At the ML-r2SCAN level, the (010) surface of YCuTe2 (P212121) shows a surface energy of 0.40 J/m².
According to ML-r2SCAN, the (001) surface of La2ZnO4 (C2/m) has a surface energy of 0.60 J/m².
According to ML-r2SCAN, the (1-20) surface plane of triclinic Lu2Mn2Ga4GeO15 (P-1, triclinic) has a surface energy of 1.36 J/m².
At the ML-r²SCAN+rVV10 level, the (10-17) surface of As4Te4BrCl3 (R3m) shows a surface energy of 0.29 J/m².
According to ML-r2SCAN, the (101) surface plane of monoclinic CsAuP2S7 (C2/c, monoclinic) has a surface energy of 0.11 J/m².
At the ML-r²SCAN+U+rVV10 level, the (110) surface plane of orthorhombic CrO[RaO2F(OH)] (P212121, orthorhombic) shows a surface energy of 0.51 J/m².
At the ML-r2SCAN level, the (0001) surface of Zr5TiGa3 (P63/mcm) shows a surface energy of 1.80 J/m².
According to ML-r²SCAN+rVV10, the (121) surface of Ag2SiSeS2 (Imm2) has a surface energy of 0.46 J/m².
At the ML-r²SCAN+U level, the (21-30) surface of Nd3UO6Cl3 (P63/m) shows a surface energy of 0.63 J/m².
At the ML-r²SCAN+rVV10 level, the (010) surface plane of monoclinic ScTa3Sn2MoS12 (P21/m, monoclinic) shows a surface energy of 0.23 J/m².
At the ML-r2SCAN level, the (118) surface of Hg8Tl (I4/mmm) shows a surface energy of 0.25 J/m².
According to ML-r2SCAN, the (101) surface of NaSc3O5 (Pnma) has a surface energy of 1.04 J/m².
According to ML-PBEsol, the (110) surface plane of cubic Hf3TaV3WN2 (Pm-3m, cubic) has a surface energy of 2.72 J/m².
According to ML-r²SCAN+rVV10, the (310) surface plane of orthorhombic Ni3Se2Te (Cmc21, orthorhombic) has a surface energy of 0.53 J/m².
According to ML-r²SCAN+rVV10, the (001) surface plane of tetragonal MgSe (P4/nmm, tetragonal) has a surface energy of 0.27 J/m².
At the ML-r2SCAN level, the (110) surface plane of orthorhombic LiNiMnS4 (Imma, orthorhombic) shows a surface energy of 0.48 J/m².